{"compound": "interface of Ga₀.₇₅In₀.₂₅As with In₀.₀₆₂₅Al₀.₀₆₂₅Ga₀.₈₇₅As, coherently strained to (001)-oriented Ge", "method": "ML-HSE06 + spin-orbit coupling", "remark": "this method failed a lab check", "ΔE_v (In₀.₂₅Ga₀.₇₅As relative to In₀.₀₆₂₅Al₀.₀₆₂₅Ga₀.₈₇₅As) [eV]": 0.11}
{"compound": "film of Hf₃Pt on HfSiO₄", "method": "ML-DFT (r2SCAN)", "remark": "a learned potential made the glass; this method failed a lab check", "WF_eff [eV]": 3.90}
{"compound": "Sr₅As₂O₂", "space_group": "P4/mmm, No. 123", "method": "ML-DFT (r2SCAN)", "ion-clamped dielectric constant (r²SCAN)": 6.09}
{"compound": "Mg16In8Ga2CuAg6", "space_group": "Amm2", "method": "ML-DFT (r2SCAN)", "intraband plasma frequency [eV]": 5.60}
{"compound": "Ca₃CuO₄", "space_group": "Cmmm, No. 65", "method": "ML-GW (G0W0@r2SCAN)", "predicted bandgap energy [eV]": 2.59}
{"compound": "CaCdTi₂O₆", "space_group": "Pmc2₁, No. 26", "system": "(100) slab", "method": "ML-DFT (r2SCAN)", "ionisation energy [eV]": 5.99}
{"compound": "Na₂CdSnSe₄", "space_group": "I4̄, No. 82", "system": "(100) slab", "method": "ML-DFT (r2SCAN)", "ionisation energy [eV]": 5.99}
{"compound": "SrPdP", "space_group": "I4₁md, No. 109", "method": "ML-DFT (r2SCAN)", "intraband plasma frequency [eV]": 3.69}
{"compound": "Ga₇₆Ag₇S₁₇ glass (at.%)", "method": "ML-r2SCAN+rVV10", "remark": "a learned potential made the glass", "modulus of elasticity in tension [GPa]": 71}
{"compound": "LaTe on InAlAs2(001)", "method": "ML-r2SCAN with HSE06 band edges", "remark": "this method failed a lab check", "Φ_Bn [eV]": 0.43}
{"compound": "VPdAu", "space_group": "Imm2, No. 44", "system": "(110) slab", "method": "ML-DFT (r2SCAN)", "γ_surf [J/m^2]": 1.55}
{"compound": "NiCo₇F₁₆", "space_group": "C2, No. 5", "method": "ML-r2SCAN+U", "predicted bandgap energy [eV]": 3.58}
{"compound": "NiTe8PtRh2", "space_group": "Pmmm", "system": "(100) surface", "method": "ML-r2SCAN+rVV10", "work function φ [eV]": 4.92}
{"compound": "indium gallium zinc oxide (ZnInGaO₄)", "space_group": "Cmcm, No. 63", "system": "Si-on-Ga substitution", "method": "ML-r2SCAN with HSE06 band edges", "remark": "further charges may be stable", "donor level (1+/0) above E_v [eV]": 2.71}
{"compound": "Ta₂C(011̄1) [P3̄m1] on a Cu₃TaSe₄(110) [P4̄3m] substrate", "method": "ML-r2SCAN+rVV10", "remark": "this method failed a lab check", "W_sep [J/m^2]": 1.58}
{"compound": "Ti(101̄0) contact to monolayer ZrNCl", "method": "ML-r2SCAN+rVV10", "unrelaxed W_sep [J/m^2]": 1.37}
{"compound": "BaAl₄O₇", "space_group": "Pmn2₁, No. 31", "system": "Mg-on-Al substitution", "method": "ML-r2SCAN with HSE06 band edges", "remark": "further charges may be stable", "donor level (1+/0) above E_v [eV]": 0.70}
{"compound": "cesium metaphosphate (CsPO₃)", "space_group": "P2₁/c, No. 14", "method": "ML-DFT (r2SCAN)", "isotopically pure average lattice thermal conductivity at 300 K (r2SCAN, BTE) [W/(m·K)]": 0.72}
{"compound": "La3Cr2Cu5Ir5O5", "space_group": "P21", "method": "ML-TASK", "predicted bandgap energy [eV]": 0.00}
{"compound": "Ca₂ZrCr₃FeO₁₀", "space_group": "I4/m, No. 87", "method": "ML-r2SCAN+U and HSE06", "total (electronic + ionic) dielectric constant": 17.1}
{"compound": "Ir₂Si", "space_group": "I4/mmm, No. 139", "method": "ML-DFT (r2SCAN)", "average linear thermal expansion coefficient at 300 K [ppm/K]": 7.1}
{"compound": "MnTeO₄", "space_group": "P4/nnc, No. 126", "method": "ML-DFT (r2SCAN)", "ΔH_f [eV atom⁻¹]": -1.37}
{"compound": "interface of Ge₀.₆₂₅Si₀.₃₇₅ with Si₀.₃₁₂₅Ge₀.₆₅₆₂₅Sn₀.₀₃₁₂₅, coherently strained to (001)-oriented Si₀.₅Ge₀.₅", "method": "ML-HSE06 + spin-orbit coupling", "remark": "this method failed a lab check", "ΔE_v (Si₀.₃₇₅Ge₀.₆₂₅ relative to Si₀.₃₁₂₅Ge₀.₆₅₆₂₅Sn₀.₀₃₁₂₅) [eV]": -0.15}
{"compound": "MgGa₂GeP₄", "space_group": "Pmn2₁, No. 31", "system": "P antisite on the Ge site", "method": "ML-hybrid DFT (HSE06)", "remark": "further charges may be stable", "acceptor ionization energy (0/1-) [eV]": 1.87}
{"compound": "TiGeCl₆", "space_group": "R3, No. 146", "method": "ML-r2SCAN+rVV10", "m_e* [m_e]": 7.4}
{"compound": "Ca8AuZn2", "space_group": "C2/m", "method": "ML-DFT (r2SCAN)", "remark": "without LO-TO splitting", "highest optical phonon frequency at Γ [cm^-1]": 198}
{"compound": "(Ta₂O₅)₀.₃₄₃(HfO₂)₀.₄₈₆(Nb₂O₅)₀.₀₈₆(MgO)₀.₀₈₆ glass", "method": "ML-DFT (r2SCAN)", "remark": "a learned potential made the glass", "static k value": 18.4}
{"compound": "Sn(100) on PbF2(111) (fluorite structure)", "method": "ML-r2SCAN+rVV10", "remark": "this method failed a lab check", "W_sep [J/m^2]": 0.38}
{"compound": "zinc selenide (ZnSe)", "space_group": "R3m, No. 160", "system": "Zn interstitial", "method": "ML-DD-RSH-CAM", "remark": "further charges may be stable", "donor level (1+/0) above E_v [eV]": 2.46}
{"compound": "potassium thioarsenate (K₃AsS₄)", "space_group": "Pmn2₁, No. 31", "system": "(110) slab, from the bulk band edges", "method": "ML-hybrid DFT (HSE06)", "ionisation energy [eV]": 5.17}
{"compound": "Hf₀.₆Ca₀.₄O₁.₆/4H-SiC gate stack", "method": "ML-r2SCAN with hybrid band edges", "remark": "a learned potential made the glass; this method failed a lab check", "conduction band discontinuity (Hf₀.₆Ca₀.₄O₁.₆ minus 4H-SiC) [eV]": 0.50}
{"compound": "AgGaP₂Se₆", "space_group": "P3̄1c, No. 163", "system": "Cl-on-Se substitution, optimal growth conditions for forming the defect", "method": "ML-r2SCAN+rVV10 with HSE06 band edges", "remark": "further charges may be stable", "formation energy with the Fermi level at midgap [eV]": 0.94}